ML-HSE06 hybrid DFT predicts that Mg incorporated on the Cu sublattice (MgCu) in CuRhO2 (No. 166) (remark: further charges may be stable) has a transition level above valence band (+1/0) of 2.10 eV.
ML-HSE06 hybrid DFT predicts that Er incorporated on the Sr sublattice (ErSr) in SrLaCuS3 (No. 63) (remark: further charges may be stable; 4f levels left out) has a transition level above valence band (+1/0) of 2.31 eV.